Machine-learning estimates, not calculations

Q: What does ML-r²SCAN+rVV10 give for ZrTe(10-10) [P-6m2] grown on LiCl(100) [Fm-3m] (remark: this method failed a lab check: work of separation)?
A: The work per unit area to separate the interface into two free surfaces is 0.21 J/m².

Task: estimate the ML-r²SCAN+rVV10 result for YCu<sub>5</sub>(10-10) [P6/mmm] grown on Pr<sub>2</sub>O<sub>2</sub>S(01-11) [P-3m1] (remark: this method failed a lab check: work of separation).
Answer: work per unit area to separate the interface into two free surfaces 1.22 J/m²

Task: estimate the ML-r²SCAN+rVV10 result for IrO<sub>2</sub>(101) [P4<sub>2</sub>/mnm] grown on Pt(111) [Fm-3m].
Answer: work per unit area to separate the interface into two free surfaces 2.33 J/m²

Task: estimate the ML-r²SCAN+rVV10 result for a Cu(001)/C54-type TiSi<sub>2</sub>(010) stack (remark: this method has passed no lab check, and failed one on pairs that react).
Answer: reversible work per unit area to separate the interface into two free surfaces 3.31 J/m²

Task: estimate the ML-r²SCAN+rVV10 result for Hf<sub>2</sub>S(0001) [P6<sub>3</sub>/mmc] grown on Bi(01-12) [R-3m].
Answer: work per unit area to separate the interface into two free surfaces 2.59 J/m²

Q: What does ML-r²SCAN+rVV10 give for Ga<sub>2</sub>O<sub>3</sub>(100) [C2/m] grown on Ba<sub>3</sub>P<sub>4</sub>(110) [Fdd2]?
A: The work per unit area to separate the interface into two free surfaces is 0.82 J/m².

Task: estimate the ML-r²SCAN+rVV10 result for Ru(10-10) [P6<sub>3</sub>/mmc] grown on BP(110) [F-43m] (remark: this method failed a lab check: work of separation).
Answer: work per unit area to separate the interface into two free surfaces 3.75 J/m²

Q: What does ML-r²SCAN+rVV10 give for MoO<sub>2</sub>(010) [P2<sub>1</sub>/c] grown on Dy(0001) [P6<sub>3</sub>/mmc]?
A: The work per unit area to separate the interface into two free surfaces is 3.75 J/m².

Task: estimate the ML-r²SCAN+rVV10 result for VTc(110) [Pm-3m] grown on Na<sub>2</sub>Te(110) [Fm-3m] (remark: this method failed a lab check: work of separation).
Answer: work per unit area to separate the interface into two free surfaces 1.21 J/m²

Task: estimate the ML-r²SCAN+rVV10 result for Pnma YCuS2(001) on C2/c LaNbO4(22-1).
Answer: work per unit area to separate the interface into two free surfaces 0.66 J/m²

Task: estimate the ML-r²SCAN+rVV10 result for YAg(111) [Pm-3m] grown on PrB<sub>6</sub>(111) [Pm-3m].
Answer: work per unit area to separate the interface into two free surfaces 2.06 J/m²

Q: What does ML-r²SCAN+rVV10 give for P42/mnm ZnF2(100) on P-4m2 Si3Ge(112) [diamond structure (110)]?
A: The work per unit area to separate the interface into two free surfaces is 1.67 J/m².

Task: estimate the ML-r²SCAN+rVV10 result for Rh<sub>2</sub>P(110) [Fm-3m] grown on LaS(100) [Fm-3m].
Answer: work per unit area to separate the interface into two free surfaces 2.06 J/m²

Q: What does ML-r²SCAN+rVV10 give for a Co(0001)/NbN(001) stack (remark: this method has passed no lab check, and failed one on pairs that react)?
A: The reversible work per unit area to separate the interface into two free surfaces is 3.07 J/m².

Task: estimate the ML-r²SCAN+rVV10 result for TiTc(110) [Pm-3m] grown on SrHg(110) [Pm-3m].
Answer: work per unit area to separate the interface into two free surfaces 2.1 J/m²

Task: estimate the ML-r²SCAN+rVV10 result for P42/mnm GeO2(110) on I-42d AgAlSe2(101).
Answer: work per unit area to separate the interface into two free surfaces 1.16 J/m²